Estimates, from a fitted model

For each compound: ML-estimated melting temperature [K]; ML-estimated volume per atom [Å³]
ScMoN₃ | 1813 12.47
Mg₃Rh₅ | 1590 14.89
CuSb (space group Pm-3m) | 792 19.51
Os₃Pb₂Se₂ | 1388 20.6
K₂AgI₃Cl₂ | 604 34.4
Dy₂₆Au₈In₉ | 1494 26.2
TaBr2 | 1087 26.4
Tl₃Pd | 658 23.9